Estimates, from a fitted model

ML-estimated band gap [eV]
MgNb₂O₅.₄Se₀.₆: 2.42
La2Be6ZnSnAs8: 0.59
Ag₂CoO₂: 0.95
Cs₀.₉₈Na₀.₀₂Rb₇Se₄ (No. 85): 2.76
C2/m Sr2P0.95V0.05BiO6: 3.38
YbCu₂(PS₃)₂: 1.68
BaNb0.1Ta1.9V2O11: 2.37
In₂CuGeTe₂: 0.58
P21/c BaBe2V2O8: 3.22
B2Ag2Zn2As2Se3: 1.55
Ho₂ZnTe₄: 0.97
SrHBr₀.₃Cl₀.₇: 4.74
RbCdCO₃Br (No. 187): 4.48
Cs2AgBiI1.05Br4.95: 2.21
Ba₂SmAlS₅: 3.31
Bi3Se2PO11: 3.67
KYbO₂: 4.47
Ga₀.₂₆In₀.₇₄As₀.₈Sb₀.₂: 0.40
ScTl₀.₈Ag₀.₂S₂ (No. 194): 1.59
Y₃W₀.₉₈Mo₀.₀₂O₇: 1.82
AgRb(PSe4)2: 2.03
Cs₂KYCl₆: 6.84
Tb1.71Y1.29Si5N9O: 4.16
Ge₀.₂₂Sn₀.₇₈S (No. 62): 1.26